Within an ML model of a dielectric-dependent hybrid+SOC, AgTaO3/K0.5Na0.5Nb0.5Ta0.5O3, coherently strained to (001)-oriented SrTiO3 (remark: this method failed a lab check) is found to have a valence band offset (AgTaO3 relative to K0.5Na0.5Nb0.5Ta0.5O3) of 0.71 eV.

β-Ga2O3/β-Al1.5Ga0.5O3 on β-In0.5Ga1.5O3(−201) was studied in an ML model of a dielectric-dependent hybrid+SOC (remark: this method failed a lab check), where its valence band offset (β-Ga2O3 relative to β-Al1.5Ga0.5O3) equals 0.33 eV.

Within an ML model of a dielectric-dependent hybrid+SOC, β-Al1.25In0.25Ga0.5O3/β-AlxIn1−xGaO3 (x = 0.75), coherently strained to (001)-oriented β-Al1.25Ga0.75O3 (remark: this method failed a lab check) is found to have a valence band offset (β-Al1.25In0.25Ga0.5O3 relative to β-Al0.75In0.25GaO3) of -0.19 eV.

Within an ML model of a dielectric-dependent hybrid+SOC, β-Al0.5In0.25Ga1.25O3/β-Al1.5In0.25Ga0.25O3, coherently strained to (−201)-oriented β-Al0.75In0.25GaO3 (remark: this method failed a lab check) is found to have a valence band offset (β-Al0.5In0.25Ga1.25O3 relative to β-Al1.5In0.25Ga0.25O3) of 0.36 eV.